Machine-learning estimates, not calculations

GaN, vanadium interstitial paired with a scandium dopant on a gallium site
functional: ML-estimated HSE06
association energy (positive if bound) for EF at the CBM: 0.49 eV

crystalline InGaZnO4, with Ga and Zn ordered in rows, nearest-neighbor pair of a V_Ga vacancy and a Si_Ga substitution
functional: surrogate HSE06
binding energy at E_F = mid-gap: 0.93 eV

wurtzite AlN, Sn in place of one Al atom beside a Ga atom occupying an Al site
functional: estimated HSE06
energy released by the reaction Ga_Al(0) + Sn_Al(+1) → Ga_Al–Sn_Al(+1): 0 eV

4H-SiC (P63mc), Ga on Si's site next to interstitial vanadium (V, which isn't a vacancy)
functional: estimated HSE06
binding energy (positive if they attract) (between neutral defects): 2.93 eV